Estimated by a model fitted to DFT

1. InGaZnO4 (P2/m), La_In substitutional defect with Ga at an interstitial site as its nearest neighbour, an ordered alloy: surrogate HSE06 (remark: shallow levels aren't counted) position of the +3/+1 level above the VBM 2.62 eV
2. orthorhombic Si2N2O, Al at a Si site next to a Cu interstitial: estimated HSE06 binding energy (positive if they attract) (Al_Si(-1) + Cu_i(-1) → Al_Si–Cu_i(-2)) -0.34 eV